Surrogate-model predictions

[ML-predicted HSE06] wurtzite GaN, interstitial H next to interstitial Li: binding energy for all-neutral constituents = 1.75 eV
[estimated r2SCAN] rhombohedral LiTaO3, 0 state of S(O) diffusing via V(O): energy barrier for diffusion (excluding formation) = 3.47 eV
[ML-HSE06] alpha-quartz SiO2 (P3221), rhenium on the silicon site beside phosphorus at an oxygen site (remark: shallow levels aren't counted): (-1/-2) level measured from the valence band maximum = 7.33 eV
[estimated HSE06] β-Ga2O3, yttrium on the gallium site next to an extra, interstitial nickel atom (remark: shallow levels aren't counted): position of the +2/+1 level above the VBM = 2.48 eV
[ML-predicted HSE06] baddeleyite (ZrO2), Ba_Zr-F_O pair: charge-neutral pair binding energy = 4.1 eV
[estimated HSE06] HfO2 (Pca21), F on the O sublattice and substitutional Se on the O site on neighbouring sites (remark: shallow levels aren't counted): CBM-referenced depth of ε(+3/+1) = 4.48 eV
[surrogate HSE06] β-Si3N4, C on N's site next to Se on N's site: binding energy (attraction positive) for C_N(-1) + Se_N(+1) → C_N–Se_N(0) = 0.78 eV
[surrogate HSE06] bulk 2H-WSe2, carbon atom at an interstitial site beside tantalum substituting for tungsten: binding energy evaluated at the valence band's top = 1.17 eV